Machine-learning estimates, not calculations

According to estimated r2SCAN, Mn in interstitial configuration in the +2 charge state in AlN (wurtzite) has a migration enthalpy of 1.8 eV. According to surrogate r2SCAN, Ta in interstitial configuration, q = +1 in BeO (wurtzite) has a migration barrier of 1.71 eV. According to ML-estimated HSE06, the 0 state of S_Se + V_Se complex in ZnSe (space group F-43m) (zinc-blende) has an energy barrier for diffusion (excluding formation) of 2.28 eV. According to surrogate r2SCAN, interstitial vanadium diffusion in scandium(III) oxide (space group Ia$\bar{3}$, no. 206) (bixbyite, charge state 0) has a migration barrier of 1.74 eV. According to surrogate r2SCAN, Si hopping via vacancies in AlAs (space group F-43m) (zinc-blende, on Al's site, paired with a vacancy of Al, charge -2) has a migration barrier of 2.2 eV. According to estimated r2SCAN, vacancy-mediated Zn_Ta (V_Ta partner) in rock-salt TaC has a migration energy of 4.35 eV. According to surrogate r2SCAN, titanium migration by the interstitial mechanism in ZnS (space group F-43m) (zinc-blende, charge +1) has a migration barrier of 1.3 eV. At the estimated HSE06 level, Sc migration by the interstitial mechanism in GaAs (space group F-43m) (zinc-blende, charge +3) shows a migration barrier of 1.52 eV. At the ML-predicted HSE06 level, interstitially diffusing Cr [+2] in 4H-SiC shows a migration barrier of 3.26 eV. According to surrogate HSE06, N(i) [+3] in YF3 (space group Pnma) (orthorhombic) has a migration barrier of 0.96 eV. At the ML-estimated r2SCAN level, interstitial Ru atoms with charge +2 in wurtzite ZnO shows a kinetic barrier to long-range diffusion of 1.33 eV. At the ML-r2SCAN level, Fe_Mg with a neighbouring V_Mg in charge state -3 in MgO (space group Fm-3m) (rock-salt) shows a diffusion barrier of 1.64 eV. According to ML-predicted HSE06, Ar in interstitial configuration [0] in Y2O3 (space group Ia-3) (bixbyite) has a rate-limiting migration barrier of 1.33 eV. According to ML-estimated r2SCAN, substitutional Re on the Hf sublattice diffusing with a Hf vacancy in the -1 charge state in HfO2 (monoclinic) has a diffusion barrier of 3.44 eV. According to estimated r2SCAN, Mn on interstitial sites in charge state +2 in HfSiO4 (space group I41/amd) (zircon-type) has a rate-limiting migration barrier of 0.37 eV. At the ML-predicted HSE06 level, mobile interstitial Sn [+4] in Si3N4 (space group P63/m) (β-phase) shows a rate-limiting migration barrier of 0.6 eV. According to ML-r2SCAN, Cr atom at an interstitial site carrying total charge +1 in diamond has a rate-limiting migration barrier of 1.96 eV. According to ML-predicted HSE06, the C interstitial in charge state -2 in SiO2 (space group P3221) (α-quartz) has a long-range migration barrier of 2.08 eV. According to estimated r2SCAN, the +1 state of mobile interstitial Br in garnet Y3Al5O12 has a hopping barrier for long-range diffusion of 1.06 eV. At the ML-r2SCAN level, B_Ni + V_Ni complex in NiSi2 (space group Fm-3m) (fluorite-type) shows an activation energy for migration of 2.71 eV. At the estimated r2SCAN level, the +3 state of Mo interstitial in litharge-type SnO shows a migration barrier of 1.21 eV. According to ML-estimated HSE06, substitutional Sr on the Ga sublattice diffusing with a Ga vacancy in the -4 charge state in Ga2O3 (β-phase) has a hopping barrier for long-range diffusion of 2.39 eV. At the ML-estimated HSE06 level, interstitial Pd atoms [+2] in zinc-blende CdTe shows a migration barrier of 0.71 eV. At the ML-predicted r2SCAN level, Au_i^+3 in Al2O3 (θ-phase) shows a long-range migration barrier of 1.12 eV.